Q: What does ML-r2SCAN+rVV10 give for amorphous Zr0.41Ta0.25Ti0.21Hf0.13O2.13 (remark: a learned potential made the glass)?
A: The elastic modulus is 123 GPa.

Q: What does ML-r2SCAN+rVV10 give for amorphous Si47Pb32Fe21 oxide (remark: a learned potential made the glass)?
A: The elastic modulus is 48 GPa.

Q: What does ML-r2SCAN+rVV10 give for amorphous Zn0.18Te0.35Se0.47 (remark: a learned potential made the glass)?
A: The elastic modulus is 22 GPa.

Q: What does ML-r2SCAN+rVV10 give for amorphous W0.4Si0.52H0.08 (mass density 2.732 g cm⁻³) (remark: a learned potential made the glass)?
A: The elastic modulus is 228 GPa.